# A fitted model's guesses for possibly hypothetical materials

Formula & Space group & Case & Theory & Remark & Result \\
\hline
monoclinic AcBa$_2$NpO$_6$ & P2$_1$/c, No. 14 & - & ML-r2SCAN+U & - & hole mass 9 m_e \\
trigonal Ba$_3$SSe$_2$ & P$\bar{3}$m1, No. 164 & - & ML-HSE & - & electronic permittivity 4.6 \\
trigonal CaO$_{23}$Rh$_4$Tc$_7$ & P$\bar{3}$1m, No. 162 & - & ML-r²SCAN & - & formation energy -1.5 eV per atom \\
Sb$_2$Se$_3$ (100) (Pnma) with an YAlO$_3$ (100) (Pnma) overlayer & - & - & ML-r2SCAN+rVV10 with HSE06 band edges & - & valence offset (film less substrate) -2.3 eV \\
orthorhombic Ca$_2$Cu$_9$P & Cmmm, No. 65 & - & ML-r²SCAN & - & predicted band gap 0.0 eV \\
amorphous Ge$_4$Te$_{41}$Se$_{55}$ & - & - & ML-r2SCAN with HSE06's shift & a learned potential made the glass; this method failed a lab check & predicted Tauc gap 0.8 eV \\
monoclinic K$_3$Nb$_3$Nd$_2$Se$_{10}$V$_2$ & P2, No. 3 & - & ML-r2SCAN+rVV10 & - & shear modulus 32 GPa \\
cubic GeS & P2$_1$3, No. 198 & - & ML-r²SCAN & - & bulk modulus 20 GPa \\
trigonal Nb$_2$W & P$\bar{3}$m1, No. 164 & (10$\bar{1}$0) face & ML-r²SCAN & - & surface energy 2.9 J/m² \\
amorphous Si$_{0.74}$Ta$_{0.14}$Y$_{0.12}$O$_{1.223}$N$_{0.524}$ & - & - & ML-r²SCAN & a learned potential made the glass & formation energy -2.4 eV/atom \\
Rb2PdC2 & P-3m1 & - & ML-r²SCAN & - & bulk modulus 35 GPa \\
monoclinic Ba$_2$Na$_3$Se$_6$U & C2/m, No. 12 & - & ML-HSE & - & predicted band gap 2.3 eV \\
tetragonal F$_4$Sn & I4/mmm, No. 139 & neutral vacancy on the Sn sublattice (VSn), μ_Sn at the Sn-rich limit & ML-r2SCAN+rVV10 & - & formation energy 15.2 eV \\
GaAl11O17 & P63/mmc & - & ML-r²SCAN & - & hole mass 5 m_e \\
tetragonal H$_5$MnRb$_3$ & I4/mcm, No. 140 & - & ML-r2SCAN and HSE06 & - & electronic permittivity 2.8 \\
HgAuTe2 & P21/c & - & ML-r2SCAN+rVV10 & - & predicted band gap 0.0 eV \\